Rough figures, taken from calculations and perturbed at random

We ran approximate DFT-HSE06 on Nb on the Hf site paired with Al on the Hf site (Nb_{Hf}–Al_{Hf}) in monoclinic HfO2 and found that its binding energy (positive if they attract) (Fermi level at mid-gap) is 0.66 eV. When an O monovacancy paired with Si on the Al site (V_{O}–Si_{Al}) in corundum (Al2O3) is calculated with approximate DFT-HSE06 (remark: Si_Al–v_O can rearrange into a lower defect), the binding energy (positive if they attract) (between neutral defects) is 1.16 eV. When Zn on the Ga site paired with C on the Ga site (Zn_{Ga}–C_{Ga}) in wurtzite GaN (space group P63mc) is calculated with approximate DFT-HSE06, the binding energy (positive if they attract) (between neutral defects) is 3.19 eV. When substitutional Sn paired with substitutional Al (Sn_{C}–Al_{C}) in diamond (C) is calculated with approximate DFT-HSE06, the binding energy (positive if they attract) (Al_C(0) + Sn_C(0) → Al_C–Sn_C(0)) is 0.96 eV. We ran approximate DFT-HSE06 on Hf on the Si site paired with C on the O site (Hf_{Si}–C_{O}) in low quartz (SiO2) (remark: C_O–Hf_Si(+3) has rearranged away from the named sites; C_O–Hf_Si(+3) may not be converged; the host may rearrange around C_O–Hf_Si(+3)) and found that its binding energy (positive if they attract) (C_O(+2) + Hf_Si(0) + h⁺ → C_O–Hf_Si(+3)) is 1.91 eV.